Surrogate-model predictions

ML-predicted r2SCAN+rVV10 gives the HfSiS(001)/Ag(110) interface an interfacial work of separation of 0.88 J m⁻².